crystal & space group & method & static dielectric constant \\
\hline
SrSn$_2$O$_4$ & Imma & ML-DFT-r2SCAN & 15 \\
Sr$_2$MnAsO$_6$ & I4/m & ML-r²SCAN+U and HSE06 & 19 \\
K2ZrO3 & Pnma & ML-DFT-r2SCAN & 10 \\
LaTiNbO$_6$ & P2$_1$/c & ML-PBE0 & 28 \\
CaGe$_2$O$_5$ & C2/c & ML-DFT-r2SCAN & 12 \\
Cs$_2$Ca$_2$Al$_3$Zn$_2$Ga$_3$O$_{14}$ & I4/m & ML-DFT-r2SCAN & 10 \\
Zr$_3$Cd$_5$F$_{22}$ & Imma & ML-r²SCAN+U and HSE06 & 9 \\
KUNbO$_6$ & Pnma & ML-DFT-r2SCAN & 17 \\
Ni$_2$GeF$_8$ & C2/m & ML-r²SCAN+U & 5.5 \\
LiVO$_3$ & P2$_1$ & ML-DFT-r2SCAN & 6.3 \\
SrNbVO$_6$ & C2/c & ML-DFT-r2SCAN & 25 \\
LiAl$_2$O$_2$N & Pnnm & ML-DFT-r2SCAN & 7 \\
CsCaBr$_3$ & Cm & ML-r²SCAN and r²SCAN+rVV10 & 7 \\
CuYSe$_2$ & Pnma & ML-r²SCAN and r²SCAN+rVV10 & 15 \\
NiMo$_2$O$_7$ & Pnna & ML-r²SCAN+U and HSE06 & 11 \\
ordered K0.25Rb0.75AgO & F-43m & ML-DFT-r2SCAN & 8 \\